Estimates, from a fitted model

For each compound: ML-estimated energy gap [eV]; ML-estimated energy of formation [eV/atom]; ML-estimated melting temperature [K]; ML-estimated Debye temperature θ_D [K]; ML-estimated highest phonon frequency [cm⁻¹]
Ca3AlN3 [Pnma], 2.8 -1.20 1700 533 718
K0.85Rb0.15B5.67, 1.8 -0.15 2100 824 1223
Ga4Sb3P, 0.9 -0.28 1000 299 341
SnH5CI2.51Br0.49N2, 1.7 -0.32 530 147 2858
MgBa2H6, 3.4 -0.54 1100 333 1272
Rb2Tl6Zn3As2S10, 2.2 -0.62 850 156 402
KRb2Br2I, 6.0 -1.91 870 131 121
Sb0.96In0.04Se, 0.75 -0.25 850 190 199